Rough figures, taken from calculations and perturbed at random.

[approximate HSE06] The metastable (5+/4+) defect level below the bottom of the conduction band for C on O's site next to La on Zr's site in HfZrO4 (Pc, an ordered alloy) (remark: the host may rearrange around C_O–La_Zr(+5); C_O–La_Zr(+5) may not be converged) is about 2.05 eV.
For a system consisting of Al on Si's site next to Sn on Si's site in alpha-quartz SiO2 (P3221), the approximate r2SCAN (+/0) defect level above the top of the valence band is about -0.7 eV.
Evaluating the (+/0) defect level above the top of the valence band for a defect pair of substitutional C on the N site and substitutional B on the Si site (C_N–B_Si) in beta-Si3N4 with approximate PBE0 gives 1.99 eV.
Our approximate r2SCAN with HSE06 band edges estimate of the Schottky barrier to the conduction band for an Yb/InAlP2(110) stack (remark: this method failed a lab check: a barrier's change between two contacts on one III–V crystal; this method failed a lab check: a barrier's change between two nitrides or other such compounds on Si or Ge) is about 1.5 eV.
Density functional theory with approximate HSE06 puts the metastable (2+/+) defect level below the bottom of the conduction band for a defect pair of a H interstitial defect and a Si-on-N antisite defect (H_i–Si_N) in β-Si3N4 at about 3.29 eV.
For the partitioning energy (bulk Si minus bulk Si0.75Ge0.25) of Li as an interstitial at the interface of Si on Si0.75Ge0.25(001) (1.66×10¹⁴ per cm²) (remark: the alloy is an ordered stand-in), approximate r2SCAN yields about 0.11 eV.
